Zr2Pd9Cu in P4/mmm by ML-r2SCAN -> lowest unscreened intraband plasma energy over electric-field directions 2.57 eV